Calculated results with some random noise added

According to approximate HSE06, lithium at an interstitial site neighboring substitutional lanthanum on the hafnium site (Li<sub>i</sub>–La<sub>Hf</sub>) in monoclinic HfO<sub>2</sub> (remark: some electrons of La_Hf–Li_i(-1) may be the host's own) has a pairing energy for (La<sub>Hf</sub>-Li<sub>i</sub>)<sup>-</sup> from La<sub>Hf</sub><sup>-</sup> + Li<sub>i</sub><sup>0</sup> (isolated defects minus complex) of 0.34 eV.

At the approximate HSE06 level, a carbon vacancy neighboring substitutional chlorine on the carbon site (V<sub>C</sub>–Cl<sub>C</sub>) in 4H-CSi shows a (3+/2+) CTL above the VBM of 1.09 eV.